Task: estimate the ML-r²SCAN result for the Ba–Ca antisite pair in La$_6$CaBa$_2$O$_{12}$ (Amm2, orthorhombic) (charge: 0).
Answer: site-exchange energy for two neighboring atoms 0.44 eV